Surrogate-model predictions

polar orthorhombic HfO2, Sc in place of one Hf atom beside Mn on the Hf site / estimated HSE06 / defect-pair binding energy for Mn_Hf(+2) + Sc_Hf(0) → Mn_Hf–Sc_Hf(+2) 0.41 eV
4H-SiC, first-neighbour pair formed by a single Se atom replacing Si and the C monovacancy / ML-estimated HSE06 / binding energy (positive if they attract) (Se_Si(+2) + v_C(+2) → Se_Si–v_C(+4)) -0.96 eV
SiGe, ordered as zinc blende (the real alloy is random), nearest-neighbor pair of an extra, interstitial Fe atom and Be on the Si site / surrogate HSE06 / binding energy (positive if they attract) (Be_Si(-2) + Fe_i(+1) + h⁺ → Be_Si–Fe_i(0)) 1.11 eV
zinc-blende GaP in F-43m, Ga vacancy and the Hf_Ga substitutional defect side by side / ML-estimated HSE06 / pair binding energy (Hf_Ga(+1) + v_Ga(0) → Hf_Ga–v_Ga(+1)) 0.23 eV
cubic diamond (carbon), vanadium in an interstitial position complexed with a substitutional Ge atom / surrogate hybrid DFT (HSE06) / binding energy (positive if they attract) (Ge_C(0) + vanadium_i(-1) → Ge_C–vanadium_i(-1)) 1.24 eV
beta-Si3N4, single Sn atom replacing Si next to the La-on-Si substitution / ML-predicted HSE06 / binding energy (positive if they attract) (La_Si(-1) + Sn_Si(0) → La_Si–Sn_Si(-1)) -0.04 eV
fluorite CaF2, O on F's site next to interstitial Li / surrogate HSE06 (remark: shallow levels aren't counted) / (+2/+1) level measured from the valence band maximum 1.62 eV
anatase TiO2, B_Ti substitution paired with Cl in place of one O atom / ML-HSE06 / binding energy (positive if they attract) (Fermi level at the conduction band's bottom) 1.21 eV
zinc-blende ZnS in F-43m, complex of B replacing a Zn atom and Ti substituting for Zn / ML-estimated HSE06 (remark: shallow levels aren't counted) / 0/-1 charge-state transition energy above the VBM 3.3 eV
zinc-blende ZnSe, Cu on Zn moving with a neighbouring V_Zn with charge -2 / estimated r2SCAN / migration barrier 1.3 eV
diamond cubic Si in Fd-3m, vacancy of Si next to interstitial vanadium (V, which isn't a vacancy) / ML-predicted hybrid DFT (HSE06) (remark: shallow levels aren't counted) / (1+/0) defect level below the bottom of the conduction band 0.79 eV
2H-WSe2, complex of substitutional Al on the W sublattice and a B_W substitution / ML-predicted HSE06 / reaction energy gain for Al_W(-1) + B_W(-1) → Al_W–B_W(-2) 0.14 eV
monoclinic ZrO2 in P21/c, magnesium on the zirconium site next to rhenium in place of one zirconium atom / estimated HSE06 (remark: shallow levels aren't counted) / 0/-1 thermodynamic level (from VBM) 3.23 eV
α-Al2O3, Li replacing an Al atom paired with Ti at an Al site / ML-HSE06 / defect-pair binding energy for Li_Al(-2) + Ti_Al(-1) → Li_Al–Ti_Al(-3) -0.91 eV
wurtzite aluminum nitride in P63mc, No. 186, pair made of the cobalt interstitial and the vanadium interstitial / ML-estimated HSE06 / pairing energy (neutral defects, > 0 is attractive) 1.18 eV
HfZrO4, interstitial I atoms carrying total charge -1, ordered ferroelectric / ML-HSE06 / long-range migration barrier 1.07 eV